About these data: all values are estimated by a machine-learned model of the named method and are neither calculated nor measured. Some random noise has been added.

The ML-r2SCAN+rVV10 prediction for the work of separation of an overlayer of Sb(0001) on NiGe(011) with Si at a coverage of 1.78 ML at the buried interface (remark: this method has passed no lab check, and failed one on pairs that react) is 0.63 J m⁻².
Based on ML-r2SCAN meta-GGA, the segregation energy (minimum dopant energy over interface sites minus its energy within the semiconductor) for interstitial Pd in the interfacial region of La5Si3/Ge(111) (remark: an idealized interface) is estimated at -2.4 eV.
Estimated solute segregation energy (energy with the dopant at its preferred interface site less that with it in the semiconductor) for an extra Pt atom between lattice sites at the buried interface of Ni3Si-covered SiGe(100) (remark: an idealized interface) (ML-r2SCAN meta-GGA): about -2.3 eV.
Entry for TiN(001)/VB(111) with Mg at a dose of 6.7e14 cm^-2 between film and substrate (remark: this method has passed no lab check, and failed one on pairs that react): ML-r2SCAN+rVV10 film-substrate work of separation (including relaxation, with the impurity remaining on the surface where it is more stable) = about 1.3 J m⁻².
The value we adopt for the ML-HSE06 hybrid DFT binding energy Eb (neutral defects, > 0 is attractive) of a pair made of carbon at an interstitial site and hafnium at an interstitial site in hexagonal La₂O₃ (P-3m1) is 3.48 eV.
Going by ML-HSE06 hybrid DFT, the pairing energy (energy released on pairing) for neutral pair from neutral constituents for a Bi-on-O substitution paired with the Cr interstitial (Bi$_{O}$–Cr$_{i}$) in zircon-type ZrSiO$_{4}$ should be 3.2 eV.
For the interfacial work of separation of a layer of Sn(100) on a substrate of VC(110) with C at a coverage of 0.62 ML sandwiched between them (remark: this method has passed no lab check, and failed one on pairs that react), ML-r2SCAN+rVV10 yields 1.05 J m⁻².
ML-r2SCAN meta-GGA film-substrate work of separation (including relaxation, with the impurity remaining on the surface where it is more stable) for Pd(111) in contact with PdCoO2(01-12) across an interface containing 7.7e14 atoms/cm² of O (remark: not checked against measurements): 1.03 J m⁻².
ML-r2SCAN+rVV10 predicts the separation energy per unit area (after relaxation, impurity kept on the side that minimizes the energy) for the Sr(001)/ZrC(001) interface after the addition of O impurities at 7.7e14 cm⁻² (remark: this method has passed no lab check, and failed one on pairs that react) to be 0.3 J m⁻².
If ML-HSE06 hybrid DFT is used for the sulfur interstitial complexed with the tantalum interstitial (S(i)–Ta(i)) in C-type Y2O3, the resulting Eb (energy cost of separating the pair) for neutral pair from neutral constituents is 5.19 eV.
ML-r2SCAN meta-GGA relaxed separation work for NiAl(110) deposited over Al impurities at 8.5e14 cm⁻² on WSi2(001) (remark: not checked against measurements): about 2.4 J m⁻².
ML-HSE06 hybrid DFT | a defect pair of Nb in an interstitial position and Hf in an interstitial position in zinc-blende Si0.5Ge0.5 (F-43m, cubic, alloy in an ordered configuration) | association energy for neutral defects (> 0 is attractive) | about 1.5 eV
If ML-HSE06 hybrid DFT is used for Al on Ti's site next to Cl on O's site in anatase TiO2 (I41/amd), the resulting complex binding energy (neutral defects, energy cost of separating the pair) is 3.6 eV.
